{"formula": "CaCd4S5", "sg": "I41/acd, No. 142", "xc": "ML-r2SCAN meta-GGA", "mean lattice thermal conductivity with one isotope of each element at 300 K by the Boltzmann equation in r2SCAN [W/(m K)]": 2.3}